# Neural-network predictions for real and hypothetical materials

| compound | space group | case | theory | remark | result |
|---|---|---|---|---|---|
| orthorhombic Ba4Mg8Al14Au15 | Pmmn, no. 59 | - | ML-r2SCAN | - | Drude plasma frequency 3.7 eV |
| orthorhombic Sr2MgSe3 | Cmc21, no. 36 | (010)-oriented surface | ML-r²SCAN+rVV10 | - | ionization energy 4.7 eV |
| In0.875Ga0.125As0.375P0.625/GaAs0.0625P0.3125Sb0.625 heterojunction (substrate: InP(110)) | - | - | ML-HSE06 with spin–orbit coupling | this method failed a lab check | CBM of GaAs0.0625P0.3125Sb0.625 relative to In0.875Ga0.125As0.375P0.625 0.5 eV |
| tetragonal MgIn2SnAs4 | I-42m, no. 121 | zirconium incorporated on the indium sublattice (Zr_In) | ML-DD-RSH-CAM | further charges may be stable | trap level Et − Ev (+1/0) 1.0 eV |
| P-31m Ta2N(0001) on R-3m NaRhO2(0001) | - | - | ML-r²SCAN+rVV10 with HSE06 band edges | this method failed a lab check | n-type Schottky barrier height 2.2 eV |
| rhombohedral KRb3Y3ScO8 | R-3m, no. 166 | (11-23)-oriented surface | ML-r2SCAN | - | surface energy 0.7 J/m^2 |
| monoclinic Ca2MnRh2 | C2/c, no. 15 | (10-1)-oriented surface | ML-r2SCAN | - | WF 3.0 eV |
| VS2/ZrS3 monolayer | - | - | ML-r²SCAN+rVV10 with HSE06 band edges | this method failed a lab check | n-type Schottky barrier height 0.9 eV |
| a-SiO2/a-HfO2 interface with Be–Y oxide interlayer (cation ratio 50:50) | - | - | ML-r2SCAN | a learned potential made the glass; this method failed a lab check; the HfO2 is largely crystalline | ΔVT -0.19 V |
| 2L-LaAgP2Se6 | - | - | ML-r²SCAN+rVV10 | this method failed a lab check | work of separation 0.26 J/m^2 |
| hexagonal MgMo6Sn6 | P6/mmm, no. 191 | - | ML-PBEsol with spin–orbit coupling | - | intrinsic resistivity at 300 K 72 micro-ohm cm |
| trigonal BaPb3O4 | P-3m1, no. 164 | - | ML-r2SCAN | without LO-TO splitting | highest optical phonon frequency at Γ 567 1/cm |
| monoclinic GaSbSCl2O6 | C2, no. 5 | missing oxygen atom (v_O) | ML-HSE06 | further charges may be stable | trap level Et − Ev (0/−1) 3.7 eV |
| LiCrSiO4 | P1 | - | ML-r²SCAN+U | - | electron effective mass 4 m_e |
| melt-quenched amorphous hafnium barium lanthanum oxide (Hf0.61Ba0.25La0.14O1.68) | - | - | ML-r²SCAN+rVV10 | a learned potential made the glass | tensile modulus 88 GPa |
| triclinic Ba2LaY3F16 | P-1, no. 2 | - | ML-r2SCAN | - | valence-band hole effective mass 12 m_e |
| hexagonal BaYb2Eu3Al2O10 | P63/mmc, no. 194 | barium interstitial migration, ion charge: 2, path: the easiest | ML-r²SCAN on a learned potential's paths | - | migration energy 1.2 eV |
| Ag2MgSiTe4 | I-4 | - | ML-r2SCAN | - | high-frequency dielectric constant ε∞ 7.9 |
| La3AlGa5Si6Pt2 | P-62m | (10-10) surface | ML-r2SCAN | - | WF 3.7 eV |
| cubic TiV2O7 | Pa-3, no. 205 | tin incorporated on the vanadium sublattice (Sn_V) | an ML model of the study of a defect (r²SCAN, against HSE06's band edges, with one trapped carrier's self-interaction removed) | further charges may be stable | defect formation energy E_f (EF at midgap, most favorable chemical potentials) 2.4 eV |
| TiO2(112) (I41/amd) covered by cubic TiIr3(100) | - | - | ML-r²SCAN+rVV10 with HSE06 band edges | this method failed a lab check | n-type Schottky barrier height 0.3 eV |
| crystalline Al3V on an a-Al2O3 substrate | - | - | ML-r2SCAN | a learned potential made the glass | work of separation with slabs frozen at the interface geometry 1.5 J/m^2 |
| tetragonal YOCl | P4/nmm, no. 129 | oxygen interstitial (O_i) | ML-HSE06 | further charges may be stable | trap level Et − Ev (+1/0) 1.0 eV |
| interface between IrSn2 and diamond(110) | - | - | ML-r²SCAN with HSE06 band edges | this method failed a lab check | n-type Schottky barrier height 4.2 eV |